crystal, space group, case, theory, remark, E_c − ε(-1/0) [eV]
Ca2BiVO6, #36, substitutional lead on the bismuth site, ML-HSE06, further charges may be stable, 2.92
Ta2FePtSn2, I-42d, Al on Sn's site, ML-DD-RSH-CAM, further charges may be stable, 1.36
TlLuTe2, R-3m, N on Te's site, ML-HSE06, further charges may be stable, 0.94
Si33C31, #6, substitutional gallium on the silicon site, ML-r2SCAN with HSE06 band edges, further charges may be stable, 1.92
CdAl4As4Se, R3m, N on Se's site, ML-r2SCAN with HSE06 band edges, further charges may be stable, 2.16
Cu2Al2Te3Se, #5, missing selenium atom, ML-HSE06, further charges may be stable, 0.87
Tl3Au5S4, #166, substitutional boron on the sulfur site, ML-HSE06, further charges may be stable, 1.14
titanium nitride iodide, #59, substitutional sulfur on the iodine site, ML-r2SCAN+rVV10 with HSE06 band edges, further charges may be stable, 0.45
InSiTe3, #162, substitutional antimony on the tellurium site, ML-r2SCAN+rVV10 with HSE06 band edges, further charges may be stable, 0.62
BaSb2B2O7, #155, substitutional rhodium on the antimony site, ML-r2SCAN with HSE06 band edges, further charges may be stable, 1.34
Cu3AuSeS, I213, Cu vacancy, ML-HSE06, further charges may be stable, 1.15
KCa4(BO3)3, Ama2, I on O's site, ML-r2SCAN with HSE06 band edges, further charges may be stable, 1.63
AgSiSbO5, #15, missing oxygen atom, ML-HSE06, further charges may be stable, 0.26
MgGe3S4, #121, antisite germanium on the sulfur sublattice, ML-r2SCAN with HSE06 band edges, further charges may be stable, 0.88
nickel(IV) oxide, #164, substitutional magnesium on the oxygen site, ML-HSE06, further charges may be stable, 0.88
Zn3BeSe4, #121, substitutional lithium on the zinc site, ML-r2SCAN with HSE06 band edges, further charges may be stable, 2.89